compound & functional & equilibrium interface separation d$_{eq}$ [angstrom] \\
\hline
Rh(111) deposited on Ga$_{2}$O$_{3}$(0001) (corundum type) & ML-r²SCAN+rVV10 & 2.11 \\
CuZn(110) deposited on TiAl-ended antiperovskite-structured Ti$_{3}$AlN(111) & ML-r²SCAN+rVV10 & 2.10 \\
Ga(010) deposited on TiSi$_{2}$(001) (C49 type) & ML-r²SCAN+rVV10 & 1.88 \\
CuZn(110) deposited on tugarinovite-structured MoO$_{2}$(−101) & ML-r²SCAN+rVV10 & 1.69 \\
Ru(0001) deposited on orthorhombic perovskite-structured NaTaO$_{3}$(120) & ML-r²SCAN+rVV10 & 1.55 \\
Re(0001) deposited on Sn-ended orthorhombic perovskite-structured SrSnO$_{3}$(010) & ML-r²SCAN+rVV10 & 1.66 \\
Ca(111) deposited on SiC(110) (zinc blende type) & ML-r²SCAN+rVV10 & 1.98 \\
Nb(110) on Ti-ended Ti5Si3(10−11) (Mn5Si3 structure) & ML-r²SCAN+rVV10 & 1.72 \\
NiAl(110) deposited on α-MoB-structured WB(112) & ML-r²SCAN+rVV10 & 1.65 \\
K(110) deposited on orthorhombic perovskite-structured LaScO$_{3}$(001) & ML-r²SCAN+rVV10 & 2.27 \\
Pb(001) on HfSi(210) (FeB structure) & ML-r²SCAN+rVV10 & 2.25 \\
Ga(010) deposited on W5Si3-structured Mo$_{5}$Si$_{3}$(101) & ML-r²SCAN+rVV10 & 1.55 \\
Na(110) deposited on N-ended antiperovskite-structured Ti$_{3}$AlN(001) & ML-r²SCAN+rVV10 & 2.60 \\
V(110) deposited on wurtzite-structured ZnO(11−20) & ML-r²SCAN+rVV10 & 1.30 \\
Pt(001) on SrVO3(110) (cubic perovskite structure) & ML-r²SCAN+rVV10 & 1.74 \\
Pd(001) deposited on HfO$_{2}$(001) (baddeleyite type) & ML-r²SCAN+rVV10 & 1.61 \\
Tl(0001) deposited on matlockite-structured LaOBr(001) & ML-r²SCAN+rVV10 & 3.44 \\
Rh(001) on LaInO3(010) (orthorhombic perovskite structure) & ML-r²SCAN+rVV10 & 1.71 \\
Pt(001) on KCl(001) (rock salt structure) & ML-r²SCAN+rVV10 & 2.62 \\
CoAl(110) deposited on TaN(10−11) (ε-TaN type) & ML-r²SCAN+rVV10 & 1.56 \\
Nb(110) on Li3PO4(110) (lithiophosphate structure) & ML-r²SCAN+rVV10 & 2.40 \\
Cd(0001) deposited on zircon-structured ZrSiO$_{4}$(101) & ML-r²SCAN+rVV10 & 2.59 \\
CuZn(110) deposited on molybdenum disilicide-structured MoSi$_{2}$(110) & ML-r²SCAN+rVV10 & 2.18 \\
Ni(111) on Mo-ended Mo2B(001) (CuAl2 structure) & ML-r²SCAN+rVV10 & 2.10 \\